Learned estimates of DFT results for materials that may not exist:

ML-r²SCAN+rVV10 run on PdTi3Au8 [C2/m] finished: imaginary part of the interband dielectric function at 2 eV = 20.0
ML-r2SCAN meta-GGA run on Fe2V9 [P21/c] finished: DOS at the Fermi level = 0.85 per eV per atom